Estimates, from a fitted model

Columns: ML-estimated direct gap E_g^d [electron-volts]; ML-estimated melting temperature [K]
AgSnAs 0.72, 758
LaSeBr 3.1, 1474
Ge<sub>0.93</sub>In<sub>0.07</sub>O (Pnma, No. 62) 2.9, 1010
SnSe<sub>0.5</sub>S<sub>0.5</sub> 1.1, 1072